P3221 SiO2(10-10) on P-3m1 TiS2(0001) by ML-r2SCAN+rVV10 with HSE06 band edges -> valence band lineup (film measured from the substrate) -3.72 eV
discandium trisulfide (space group Fddd, #70), at 300 K by ML-r2SCAN+rVV10 -> kL (no isotope scattering) 5.9 W/m·K
monolayer MoSi2N4 on NbSe2 by ML-r2SCAN+rVV10 -> work per unit area to rigidly separate the interface 0.30 J/m^2
CrWN4(10-1) (space group C2/c, #15), from the bulk band edges by ML-HSE06 -> ionization potential 6.40 eV
CoNi12Si12 (space group Pmmm, #47) by ML-r2SCAN -> shear modulus μ 83 GPa
amorphous Si59Al41 oxynitride with 23% N by ML-r2SCAN (remark: a learned potential made the glass) -> energy of formation per atom -2.49 eV atom⁻¹
Ta2Se contact to PbI2 monolayer by ML-r2SCAN+rVV10 -> work per unit area to rigidly separate the interface 0.22 J/m^2
amorphous germanium-tellurium (22 at.% Ge and 78 at.% Te) by ML-HSE06 (remark: a learned potential made the glass) -> estimated band gap Eg excluding band-tail states 1.24 eV
P21/c Co2Al9(101) on R-3m La2GeI2(0001) by ML-r2SCAN+rVV10 with HSE06 band edges (remark: this method failed a lab check) -> Schottky barrier Φn -0.07 eV
ordered CsSi0.5Ge1.5BO6 (space group C2/c, #15) by ML-r2SCAN -> hole effective mass 9.7 mₑ
LaV5 (space group P6/mmm) by ML-r2SCAN+rVV10 -> shear modulus μ 30.9 GPa
Ru2B3 on top of InAlP2 (001) by ML-r2SCAN -> γ_int 1.14 J/m^2
In4BiAs3 (space group P-43m, #215) by ML-r2SCAN+rVV10 (remark: without LO-TO splitting) -> top zone-centre optical mode 203 1/cm
KCeF4 (space group Pnma, #62) by ML-r2SCAN -> hole effective mass 48 mₑ
beta-barium metaphosphate(100) by ML-r2SCAN -> ionization potential 6.69 eV
Cu3Sr on amorphous HfSiO4 by ML-r2SCAN (remark: a learned potential made the glass) -> unrelaxed Wad 1.81 J/m^2